Surrogate-model predictions

[ML-r²SCAN] trigonal germanium dioxide (space group P3_121, No. 152), diffusion of interstitial vanadium, α-quartz, +1 charge state: migration barrier = 0.95 eV
[estimated r2SCAN] wurtzite BeO, Ga in interstitial configuration with charge -1: activation energy for migration = 1.08 eV
[ML-estimated r2SCAN] GaSb (space group F-43m), +4 state of Hf on the Ga site paired with a Ga vacancy, zinc-blende: long-range migration barrier = 1.91 eV
[ML-predicted r2SCAN] InP (space group F-43m), migration of interstitial C, zinc-blende, charge -2: energy barrier for diffusion (excluding formation) = 1.25 eV